Compound	Space group	Functional	Estimated bandgap [eV]
orthorhombic LaGa₃O₆	Ibam, no. 72	ML-DFT (r2SCAN)	3.30
rhombohedral CrHf₃Se₈	R-3m, no. 166	ML-r2SCAN+rVV10	0.00